Neural-network predictions for real and hypothetical materials (not simulated directly):

ML-r²SCAN with HSE06 band edges gives the point defect Y_S in monoclinic ordered Y2Te0.5S2.5 (#12) (defect formation energy minimized over growth conditions) (remark: further charges may be stable) a defect formation energy E^f for a mid-gap Fermi level of -0.1 eV.
ML-r²SCAN with HSE06 band edges gives the point defect F_O in orthorhombic SbO(AsO4) (#19) (defect formation energy minimized over growth conditions) (remark: further charges may be stable) a defect formation energy E^f for a mid-gap Fermi level of -0.2 eV.
ML-r²SCAN with HSE06 band edges predicts that Mg on Na's site in Na2TeO3 (P-3) (in the growth that favours it most) (remark: further charges may be stable) has a defect formation energy E^f for a mid-gap Fermi level of 0.7 eV.
ML-r²SCAN with HSE06 band edges gives a vanadium-on-Be substitution in tetragonal K2Na4Be2O5 (#136) (defect formation energy minimized over growth conditions) (remark: further charges may be stable) a defect formation energy E^f for a mid-gap Fermi level of 1.4 eV.